Learned estimates of DFT results for known or invented materials:

crystal & method & remark & result \\
\hline
R-3 CaPdF6(10-11) on Fd-3m Ge(110), fit 4 & ML-r²SCAN+rVV10 with HSE06 band edges & - & valence band offset E$_{v}$(CaPdF$_{6}$) − E$_{v}$(Ge) -3.70 eV \\
hexagonal CdSe(10-10) deposited on hexagonal MoSe$_{2}$(0001) & ML-r²SCAN+rVV10 with HSE06 band edges & - & valence band offset E$_{v}$(CdSe) − E$_{v}$(MoSe$_{2}$) -0.63 eV \\
P4mm PbTiO3(100) on R-3c TeO3(01-12) & ML-r²SCAN+rVV10 with HSE06 band edges & - & valence band offset E$_{v}$(PbTiO$_{3}$) − E$_{v}$(TeO$_{3}$) 2.30 eV \\
R-3m RbTbSe2(10-14) on F-43m InP(111)B & ML-r²SCAN+rVV10 with HSE06 band edges & 4f levels left out & valence band offset E$_{v}$(RbTbSe$_{2}$) − E$_{v}$(InP) -0.65 eV \\
trirutile MgSb$_{2}$O$_{6}$(100) deposited on scheelite-type CaZnF$_{4}$(101) & ML-r²SCAN+rVV10 with HSE06 band edges & - & valence band offset E$_{v}$(MgSb$_{2}$O$_{6}$) − E$_{v}$(CaZnF$_{4}$) 1.42 eV \\
trigonal MgCl$_{2}$(0001) deposited on tetragonal SrMoO$_{4}$(001) & ML-r²SCAN+rVV10 with HSE06 band edges & - & valence band offset E$_{v}$(MgCl$_{2}$) − E$_{v}$(SrMoO$_{4}$) -0.86 eV \\
zinc-blende ZnTe(110) deposited on tetragonal Sr$_{2}$TiO$_{4}$(001) & ML-r²SCAN+rVV10 with HSE06 band edges & - & valence band offset E$_{v}$(ZnTe) − E$_{v}$(Sr$_{2}$TiO$_{4}$) 1.77 eV \\
α-AlAsO$_{4}$(0001) deposited on cubic SnTe(100) & ML-r²SCAN+rVV10 with HSE06 band edges & - & valence band offset E$_{v}$(AlAsO$_{4}$) − E$_{v}$(SnTe) -5.02 eV \\
orthorhombic LaOS(110) deposited on cubic Ge(110) & ML-r²SCAN+rVV10 with HSE06 band edges & - & valence band offset E$_{v}$(LaOS) − E$_{v}$(Ge) -0.65 eV \\
cubic MgS(100) deposited on cubic Li$_{2}$Se(111) & ML-r²SCAN+rVV10 with HSE06 band edges & - & valence band offset E$_{v}$(MgS) − E$_{v}$(Li$_{2}$Se) -0.61 eV \\
Pna21 MgGeN2(010) on P4mm PbTiO3(100) & ML-r²SCAN+rVV10 with HSE06 band edges & - & valence band offset E$_{v}$(MgGeN$_{2}$) − E$_{v}$(PbTiO$_{3}$) 0.03 eV \\
P63/mmc WS2(0001) on C2/c V2Se9(110) & ML-r²SCAN+rVV10 with HSE06 band edges & - & valence band offset E$_{v}$(WS$_{2}$) − E$_{v}$(V$_{2}$Se$_{9}$) 0.25 eV \\
rock-salt KF(100) deposited on cubic BeS(110) & ML-r²SCAN+rVV10 with HSE06 band edges & - & valence band offset E$_{v}$(KF) − E$_{v}$(BeS) -1.33 eV \\
rhombohedral KPrO$_{2}$(10-14) deposited on cubic Si(100) & ML-r²SCAN+rVV10 with HSE06 band edges & 4f levels left out & valence band offset E$_{v}$(KPrO$_{2}$) − E$_{v}$(Si) -2.92 eV \\
tetragonal PrOBr(001) deposited on tetragonal Sr$_{2}$TiO$_{4}$(001) & ML-r²SCAN+rVV10 with HSE06 band edges & 4f levels left out & valence band offset E$_{v}$(PrOBr) − E$_{v}$(Sr$_{2}$TiO$_{4}$) -2.80 eV \\
cubic FeS$_{2}$(100) deposited on tetragonal AgAlS$_{2}$(101) & ML-r²SCAN+rVV10 with HSE06 band edges & - & valence band offset E$_{v}$(FeS$_{2}$) − E$_{v}$(AgAlS$_{2}$) -0.09 eV \\